{"compound": "Ge10H14GaO4", "space_group": "P21/c", "method": "ML-r²SCAN+rVV10", "hole mass [m_e]": 2.6}
{"compound": "rhombohedral PdY2Zn16", "space_group": "R3m", "method": "ML-r²SCAN", "bulk modulus [GPa]": 99}
{"compound": "CuPd(110)/LaOCl(001) interface", "method": "ML-r²SCAN+rVV10 with HSE06 band edges", "electron barrier [eV]": 2.0}
{"compound": "hexagonal Cu5Sn3", "space_group": "P6_3/mcm", "method": "ML-LDA", "formation energy [eV/atom]": 0.0}
{"compound": "triclinic MnO6SnZn2", "space_group": "P1", "method": "ML-HSE06", "predicted band gap [eV]": 2.8}
{"compound": "monoclinic Ag3La3N2O18Sb6", "space_group": "P2_1/c", "method": "ML-r²SCAN+rVV10", "formation energy [eV/atom]": -1.7}
{"compound": "InGaP (In content 93.75%)/Al0.0625Ga0.9375P0.6875Sb0.3125 heterojunction, coherently strained to (001)-oriented GaAs", "method": "ML-HSE06 + SOC", "remark": "this method failed a lab check", "electron barrier from the first layer into the second [eV]": 0.5}
{"compound": "tetragonal Hf5Se4", "space_group": "I4/m", "system": "(100) surface plane", "method": "ML-PBEsol", "work function [eV]": 3.4}
{"compound": "Pm-3m BaZrO3(110) on P-421m BaS3(100), fit 2", "method": "ML-r²SCAN+rVV10", "remark": "this method failed a lab check", "work of separation [J/m²]": 1.0}
{"compound": "KTaO3/Y0.5Bi0.5ScO3 on SrGe0.25Ti0.75O3(001)", "method": "an ML model of a dielectric-dependent hybrid + SOC", "remark": "this method failed a lab check", "hole barrier from the first layer into the second [eV]": -1.2}
{"compound": "SbS2Br2N", "space_group": "P21/c", "method": "ML-r²SCAN+rVV10", "electron effective mass [m_e]": 1.5}
{"compound": "Pb(111)/1L-MoSi2N4", "method": "ML-r²SCAN+rVV10 with HSE06 band edges", "remark": "this method failed a lab check", "electron barrier [eV]": 0.1}
{"compound": "ZnSe/GaP on GaAs(001)", "method": "ML-HSE06 + SOC", "remark": "this method failed a lab check", "electron barrier from the first layer into the second [eV]": -0.1}
{"compound": "amorphous ZrO2 with a Hf3Ca metal gate, interfacial oxygen 7 nm⁻²", "method": "ML-r²SCAN", "remark": "a learned potential made the glass", "unrelaxed work of separation [J/m²]": 3.4}
{"compound": "monoclinic NiO10P2Ti2", "space_group": "P2_1/c", "method": "ML-HSE06, on the structure from r²SCAN+U", "electronic permittivity": 3.6}
{"compound": "CdS/InAlAs (In content 50%) heterojunction, coherently strained to (001)-oriented GaSb", "method": "ML-HSE06 + SOC", "remark": "this method failed a lab check", "electron barrier from the first layer into the second [eV]": 0.3}